HoIr2Hf (Fm-3m), (311) surface plane by ML-r²SCAN => work function φ 3.30 eV
AgCl (100) [Fm-3m]/Cs2SnCl6 (111) [Fm-3m] interface by ML-r2SCAN+rVV10 with HSE06 band edges => barrier height for holes going from the film to the substrate 2.33 eV